Properties predicted by machine learning for possibly hypothetical materials (not first-principles results).

Q: What does ML-HSEsol give for LiBeAg4SbAs4 [I-4]?
A: The bandgap calculated with spin–orbit coupling (SOC) is 0.18 eV.

Q: What does ML-r2SCAN+rVV10 give for Cu6TlZr2PuSe10 [P2_1/c]?
A: The bandgap calculated with spin–orbit coupling (SOC) is 0.36 eV.

Task: estimate the ML-r2SCAN+U result for MoNiAl4Ba6O18 [P-1].
Answer: bandgap calculated with spin–orbit coupling (SOC) 0.67 eV

Q: What does ML-r2SCAN give for RuTh3 [Cmcm]?
A: The bandgap calculated with spin–orbit coupling (SOC) is 0.00 eV.